Crystal	Space group	Method	Estimated energy band gap [eV]
Au3Pt2Pd2Co2Ca	#99	ML-r2SCAN	0.00
V2HfO7	#5	ML-r²SCAN+rVV10	2.95